Estimated by a model fitted to DFT

At the estimated HSE level, the complex formed by a substitutional Zn impurity at the Si site and a substitutional Sb impurity at the Si site in β-Si3N4 shows a binding energy Eb for (Sb_{Si}–Zn_{Si})^{-1} from Sb_{Si}^{+1} + Zn_{Si}^{-2} (positive if bound) of 1.27 eV.
According to surrogate r²SCAN, v_{As}-mediated Cl_{As} diffusion in GaAs (F-43m, no. 216) (zinc-blende, singly negative) has a migration barrier of 2.76 eV.
According to ML-HSE, Co_{i} diffusion in ZnTe (F-43m, no. 216) (zinc-blende, singly positive) has a migration barrier of 0.49 eV.
According to ML-estimated HSE, interstitial C next to interstitial Cu in C (Fd-3m) has a binding energy Eb for Fermi energy at mid-gap (positive if bound) of 2.99 eV.
According to surrogate HSE, the complex formed by a substitutional Zr impurity at the Si site and a substitutional Mg impurity at the Si site in 4H-SiC has a binding energy Eb for (Mg_{Si}–Zr_{Si})^{0} from Mg_{Si}^{0} + Zr_{Si}^{0} (positive if bound) of 0.1 eV.
According to ML-estimated HSE, the complex formed by an interstitial Cl atom and a substitutional Mn impurity at the In site in CuAu-I ordered In0.5Ga0.5As (long-range-ordered alloy) (remark: shallow levels aren't counted) has a trap level Et − Ev (0/+1) of 0 eV.
At the estimated r²SCAN level, Hf migration by the vacancy mechanism in Pt (Fm-3m) (fcc, on Pt's site, paired with a vacancy of Pt) shows a migration barrier of 1.6 eV.
At the surrogate HSE level, the complex formed by a missing O atom and a substitutional P impurity at the Be site in wurtzite BeO shows a binding energy Eb for neutral defects (positive if bound) of 2.78 eV.
According to ML-estimated HSE, Ni_{i} diffusion in AlN (P63mc, no. 186) (wurtzite, singly positive) has a migration barrier of 1.07 eV.
According to surrogate HSE, the complex formed by a missing Zr atom and a substitutional B impurity at the Zr site in ordered Hf0.5Zr0.5O2 (Pc, no. 7) (long-range-ordered alloy) (remark: shallow levels aren't counted) has a trap level Et − Ev (-1/0) of 1.29 eV.
According to ML-predicted HSE, v_{Ga}-mediated Ge_{Ga} diffusion in GaSb (F-43m, no. 216) (zinc-blende, net charge 0) has a migration barrier of 1.8 eV.
According to surrogate HSE, the complex formed by a substitutional Ti impurity at the Zn site and a substitutional Sn impurity at the Zn site in wurtzite ZnO has a binding energy Eb for (Sn_{Zn}–Ti_{Zn})^{+4} from Sn_{Zn}^{+2} + Ti_{Zn}^{+2} (positive if bound) of -1.61 eV.